Neural-network predictions for known or invented materials (not first-principles results):

When C10H13MnI2O2 (C2/c, no. 15) is calculated with ML-r2SCAN+rVV10, the hole effective mass is 13.4 mₑ.

When amorphous HfAlOxNy (Hf:Al = 59:41, O:N = 16:84) is calculated with ML-r2SCAN with HSE06's shift (remark: a learned potential made the glass; this method failed a lab check), the predicted Eg (Tauc) is 3.15 eV.